Surrogate-model predictions

1. alpha-Al2O3 (space group No. 167), Nb substituting for Al paired with S substituting for O: ML-predicted HSE06 (remark: shallow levels aren't counted) (1+/0) charge transition level above the VBM 4.97 eV
2. monoclinic ZrO2 (space group No. 14), migration of the Ni interstitial, q=+3: estimated HSE06 migration barrier 3.03 eV
3. rutile GeO2 (space group P42/mnm), As on Ge's site next to P on O's site: ML-HSE06 pair binding energy for p-type limit, EF = Ev (positive if bound) -0.98 eV
4. 3C-SiC (space group No. 216), Fe substituting for C paired with a F interstitial defect: ML-estimated HSE06 pair binding energy for (Fe_{C}-F_{i})¹⁺ from Fe_{C}²⁺ + F_{i}¹⁻ (positive if bound) 1.89 eV
5. GaN, Ba substituting for Ga paired with a vacant Ga site: ML-predicted HSE06 (remark: shallow levels aren't counted) (1+/0) charge transition level below the CBM 2.35 eV
6. AlN, Fe substituting for Al paired with Li substituting for Al: surrogate HSE06 pair binding energy for (Fe_{Al}-Li_{Al})¹⁺ from Fe_{Al}⁰ + Li_{Al}¹⁺ (positive if bound) 0.42 eV